Estimates for ideal, clean interfaces

| Crystal | Method | Remark | Work of separation [J/m²] |
|---|---|---|---|
| Heusler Co<sub>2</sub>MnGe(110)/cubic VH<sub>2</sub>(110) interface | ML-estimated r2SCAN+rVV10 | - | 3.59 |
| orthorhombic InOF(100)/chalcopyrite MgGeP<sub>2</sub>(110) interface | ML-estimated r2SCAN+rVV10 | - | 2.18 |
| hexagonal Sc<sub>5</sub>Ge<sub>3</sub>(10-10)/trigonal Ag<sub>2</sub>F(01-11) interface | ML-estimated r2SCAN+rVV10 | - | 3.44 |
| Fd-3m Si(100) on P42/mnm MnO2(100) | ML-estimated r2SCAN+rVV10 | - | 2.97 |
| bcc Mo(100)/orthorhombic W<sub>2</sub>C(111) interface | ML-estimated r2SCAN+rVV10 | - | 5.3 |
| orthorhombic ZrSi(010)/cubic SrTiO<sub>3</sub>(100) interface | ML-estimated r2SCAN+rVV10 | this method failed a lab check: work of separation | 1.92 |
| tetragonal TaMoN(001)/cubic PbS(100) interface | ML-estimated r2SCAN+rVV10 | this method failed a lab check: work of separation | 1.41 |
| trigonal Ti2O(01-11) grown on hexagonal BaNiO3(10-10) | ML-estimated r2SCAN+rVV10 | this method failed a lab check: work of separation | 3.59 |
| cubic BaSnO<sub>3</sub>(100)/trigonal MgAl<sub>2</sub>C<sub>2</sub>(0001) interface | ML-estimated r2SCAN+rVV10 | - | 2.27 |
| cubic FeRh(100)/cubic ZnGa<sub>2</sub>O<sub>4</sub>(100) interface | ML-estimated r2SCAN+rVV10 | this method failed a lab check: work of separation | 3.33 |
| L12 ThRh<sub>3</sub>(111)/cubic BaSnO<sub>3</sub>(100) interface | ML-estimated r2SCAN+rVV10 | this method failed a lab check: work of separation | 2.3 |
| I4/mmm In(101) on P63/mmc Tc(10-11) | ML-estimated r2SCAN+rVV10 | - | 2.97 |
| Pmmn Cu3Sn(100) on R-3c Cr2O3(01-12) | ML-estimated r2SCAN+rVV10 | this method failed a lab check: work of separation | 1.33 |
| delafossite PtCoO<sub>2</sub>(0001)/cubic CaO(100) interface | ML-estimated r2SCAN+rVV10 | this method failed a lab check: work of separation | 1.94 |
| hexagonal Hf(10-10)/hexagonal La(0001) interface | ML-estimated r2SCAN+rVV10 | - | 2.63 |
| cubic GaSb(110)/cubic C(111) interface | ML-estimated r2SCAN+rVV10 | - | 2.86 |